Estimates, from a fitted model

Columns: ML-estimated average atomic volume [Å³]; ML-estimated bulk modulus K [GPa]; ML-estimated Youngs modulus [GPa]
Ba4BiW3O12 15.37, 100, 110
Ce2Fe15Co2 13.67, 120, 140
Lu2FeO4 13.14, 150, 160
Na3FeB2O6 11.34, 70, 78
Pd2Ge4Ru 16.06, 130, 140
RbBSe2 29.5, 14, 16
CsBa2P3O10 17.08, 37, 51
Pr2Cr2N3 14.09, 140, 180
EuAsS4 24.2, 31, 38
DySc4Cu3O12 10.75, 170, 200
LaMnAs0.06P0.94O 17.97, 80, 90
Li2ZnSiO4 10.25, 100, 130
LiHo2ReO6 11.54, 140, 160
Sn5Ru19 14.86, 250, 260
Fe5AsO10 11.32, 160, 160
KGeBiSe4 29.6, 19, 28